| compound | space group | functional | result |
|---|---|---|---|
| monoclinic Ga4SnO8 | C2/m, #12 | ML-r²SCAN | electronic contribution to the dielectric constant 3.61 |
| orthorhombic BiAuO2 | Cmcm, #63 | ML-r²SCAN | electronic contribution to the dielectric constant 6.71 |
| tetragonal ZnBaO2 | I-42d, #122 | ML-HSEsol | electronic contribution to the dielectric constant 3.82 |
| tetragonal BaSrZr2O6 | I4mm, #107 | ML-HSE06 | electronic contribution to the dielectric constant 4.10 |
| tetragonal TlAlS2 | I-42d, #122 | ML-HSE06 | electronic contribution to the dielectric constant 5.90 |
| orthorhombic Li3BeAlSi2O8 | P21212, #18 | ML-r²SCAN | ε_elec from r2SCAN 2.54 |
| rhombohedral Ba3Dy4O9 | R32, #155 | ML-HSE06 | electronic contribution to the dielectric constant 3.72 |
| orthorhombic Ba3SrZr4O12 | Cmcm, #63 | ML-r²SCAN | electronic contribution to the dielectric constant 4.42 |